Estimates, from a fitted model

# ML-estimated bulk modulus K [GPa]; ML-estimated enthalpy of formation [eV/atom]; ML-estimated Debye θ [kelvin]
Zn0.8832Cu0.03Hg0.0768Pb0.01CO3 is 121 -1.6 469
Zr3O3As2 is 127 -2.6 390
Zn2C is 142 0.15 506
SrIr1.99Ag0.01Sb2 is 91 -0.57 175
Nd5Ga4 is 58 -0.63 223
F is 4.01 -0.22 157
ZnS0.85O0.15 is 84 -1.1 340
Ti3Si0.6Ge0.4C2 is 173 -0.9 740
AgFeAsF is 79 -0.8 230
Mn2W3O8 (P63mc) is 154 -2.0 383
Ag2P2O4 is 41.2 -1.5 255
Ce2MnCoO6 (P21/c, #14) is 160 -2.9 403
Zr2.4Hf0.6GeC2 is 177 -1.0 524
NiCaFe4As4 is 92 -0.40 304
BaCO2 is 53 -2.2 249
I0.2Cl1.8O7 is 11.3 -0.09 211
Ca2As2O7 is 92 -2.4 461
CCr0.8Fe1.2Ge (P63/mmc, #194) is 184 -0.08 475
Ta2FeSn is 192 -0.11 287
FeTe1.062Se0.708 is 88 -0.25 344
Ga1.99Hf0.01O3 is 186 -2.3 559
GdZn0.88Ga0.12 is 55 -0.42 232
Au0.17Pd0.83Te2 is 63 -0.27 206
Ca0.5FeO3Sr0.5 is 150 -2.3 526
Al3GeC is 112 -0.21 554
BaCa0.8F4Sr0.2 is 63 -4.2 338
SiTe3As is 32.5 -0.11 189
K2Ni(CO3)2 is 48.3 -1.8 392
Ca2TiGeO6 is 178 -3.0 661
Br0.96N0.04OTi (Pmmn, #59) is 33.0 -2.5 257
SbTeF is 27.0 -1.1 161
AsBaKO4 is 52 -2.4 316